Output of a DFT surrogate for materials that may not exist (not calculations):

Formula	Symmetry	Method	Remark	Result
junction between Pb0.5Ba0.5HfO3 and lanthanum indate (substrate: PrScO3(001))	-	an ML model of a dielectric-dependent hybrid+SOC	this method failed a lab check	valence band step from LaInO3 to Ba0.5Pb0.5HfO3 0.34 eV
CsKCa2P2	Cm	ML-r2SCAN+rVV10	-	formation enthalpy -0.96 eV per atom
trigonal gallium praseodymium oxide Ga2PrO3(01-11) slab	P-3m1	an ML model of the study of adsorption in HSE06+D4 (starting from r2SCAN's structures)	-	ΔE_ads(OH) at the HSE06-D4 level -0.44 eV
melt-quenched amorphous Ge55S45	-	an ML model of a learned potential	-	mass density (ρ) 3.71 g/cc